Estimates, from a fitted model

# ML-estimated bulk modulus [GPa]
P0.01Si0.99Ge: 83
Au5Ge0.1Ag0.9: 154
AgFeF3: 82
indium selenide In6Se: 37.5
Te1.59Mo3Sb5.41: 111
strontium trisulfide: 41.6
platinum lanthanum telluride Pt1.05La0.05Te0.95: 87
Pb3ZnNb2O9: 109
copper silicide Cu6Si5 (C2/c, monoclinic): 123
tantalum niobium silver selenide Ta0.15Nb0.85Ag3Se4: 24.1
scandium aluminum phosphide ScAlP2: 83
Hg5I2O4: 45.7
EuB6O10: 110
cerium yttrium oxide CeYO3: 141
As12S: 30.1
CoSbP0.91As0.09: 136
copper nickel sulfide CuNi2S3: 99
LaP12C4: 37.7
Zn3In2Si6O18: 149
Bi1.45Sb0.55Te3: 37.2
Ga0.67Se1.9S0.1: 25.2
Ca2FeClO4: 88
I3OSc2: 30.3
LuTb2BrO4: 95
Ce2Mg3Ge3: 64
PrMn2 intermetallic: 61
CsBa3I4Cl3: 20.9
praseodymium zirconium sulfide Pr2Zr2S7: 80
CdPtSnZr intermetallic: 124
ScAgF4: 80
Sr2CoSe3: 44.4
SmEu3O6: 133